Estimates, from a fitted model

Columns: ML-estimated bulk modulus [GPa]; ML-estimated Debye temperature [kelvins]; ML-estimated formation enthalpy [eV atom⁻¹]; ML-estimated rigidity modulus [GPa]
Te0.97Se0.03, 19.7 150 -0.02 16
Ba4O9P2, 70 330 -3.24 32
cesium gadolinium antimonide Cs3Gd2Sb3, 18.8 120 -0.83 9
ScB2C, 179 930 -0.65 130
BaSb, 31.4 180 -1.13 17
tin indium oxide SnIn6O10, 161 380 -1.83 54
P0.539Nb2.76Ir0.24Te4, 67 210 -0.61 35
SrTiF6, 46.1 340 -3.83 26
Er6ZnSi6O22, 163 500 -3.51 68
Co0.92O0.08, 180 420 -0.13 78
Be0.96Cu0.0255Co0.0045Pb0.01TiO3, 180 700 -3.15 90
calcium gadolinium cobalt oxide Ca0.2Gd1.8CoO4, 149 390 -3.02 64
bismuth magnesium selenide Bi4MgSe7, 46.9 180 -0.48 21
Co4Si2H2O9, 101 490 -1.91 46
dysprosium barium aluminum oxide Dy2BaAl2O7, 162 520 -3.66 100
rubidium manganese bromide Rb3MnBr5, 14.5 140 -1.80 7.1
Mn-Sn compound Mn3.6Sn0.4, 97 380 -0.04 61
CsGeH5, 8.9 170 -0.10 5.4
rubidium tin telluride Rb2SnTe2, 13.8 130 -0.86 7.3
rubidium chloride RbCl3, 10.1 150 -1.16 4.9
K2Mg(SiO3)2, 72 530 -2.96 43
iridium(III) selenide (Ir2Se3), 133 280 -0.37 64
PbGe2S4, 26.3 210 -0.46 16
Ba2.8Mn0.2MoNbO8.5, 94 360 -2.93 51